Machine-learning estimates for real and hypothetical materials (not first-principles results)

At the ML-r2SCAN+U level, Bi3 O6 Y1 in I-42m, no. 121 shows a predicted least direct gap of 2.36 eV.

According to ML-r²SCAN, F6 Fr2 Ir1 Na1 in Fm-3m, no. 225 has a predicted least direct gap of 2.81 eV.

According to ML-GW (G0W0@r2SCAN), Au2 Mg1 O4 in I41/a, no. 88 has a predicted least direct gap of 3.17 eV.

At the ML-HSE06+D3 level, Ca3 Ni4 O13 W2 in Pnma, no. 62 shows a predicted least direct gap of 3.79 eV.

According to ML-HSE06, O5 Pu1 V1 in Pbcm, no. 57 has a predicted least direct gap of 2.44 eV.

At the ML-r2SCAN+U level, Mn1 O8 Sr2 Yb2 Zn1 in C2/m, no. 12 shows a predicted least direct gap of 0.72 eV.

At the ML-r2SCANh level, VAuO4 in R-3c shows a predicted least direct gap of 2.86 eV.

At the ML-HSE06 level, Se2 Te1 Zn3 in P3m1, no. 156 shows a predicted least direct gap of 1.53 eV.

At the ML-r²SCAN level, O9 Rb1 Te2 V1 in P212121, no. 19 shows a predicted least direct gap of 2.35 eV.

According to ML-rev-vdW-DF2, Br9 Cd2 Cu3 O3 Zn4 in P42/mcm, no. 132 has a predicted least direct gap of 0.60 eV.

According to ML-HSE06, CsKEu2P2 in P4mm has a predicted least direct gap of 1.25 eV.

According to ML-HSE06, Be1 Ca1 Li3 Mg1 O9 in Pmm2, no. 25 has a predicted least direct gap of 4.10 eV.

According to ML-HSE06, PbIN in P3m1 has a predicted least direct gap of 2.07 eV.

At the ML-HSE06+D3 level, B2 Cd1 F8 in P4/nnc, no. 126 shows a predicted least direct gap of 8.17 eV.

At the ML-r2SCAN+U level, Mg2 Ni1 O6 Te1 in Ibca, no. 73 shows a predicted least direct gap of 2.81 eV.

According to ML-r2SCAN+rVV10, Br6 La1 Nd2 Sc1 in Fddd, no. 70 (remark: 4f levels left out) has a predicted least direct gap of 0.64 eV.

At the ML-HSE06 level, NaYSi2N4 in Pc shows a predicted least direct gap of 4.67 eV.

According to ML-HSE06, CsRbWF6 in P-31c has a predicted least direct gap of 2.74 eV.

At the ML-r2SCAN+rVV10 level, Ge2 O5 Sn1 in P-1, no. 2 shows a predicted least direct gap of 2.30 eV.

According to ML-r²SCAN, Co1 Rh1 Sb2 Sc2 in Pm, no. 6 has a predicted least direct gap of 0.65 eV.

At the ML-HSE06 level, I12 Ni1 Os3 Rb2 in C2, no. 5 shows a predicted least direct gap of 1.29 eV.

At the ML-HSE06 level, Dy1 Na1 O6 Si1 Sn2 in Pnma, no. 62 (remark: 4f levels left out) shows a predicted least direct gap of 3.16 eV.

According to ML-HSE06, Ga3 Ir1 S11 Ta1 in P-1, no. 2 has a predicted least direct gap of 0.89 eV.

According to ML-r2SCAN+U, Cr4 F32 Sn1 V3 in P-3, no. 147 has a predicted least direct gap of 0.89 eV.